Estimates from a network trained on simulations for materials that may not exist (not calculations).

When BeH4P2O4 (space group P4_12_12) is calculated with ML-r²SCAN+rVV10, the effective mass of electrons is 2.28 mₑ.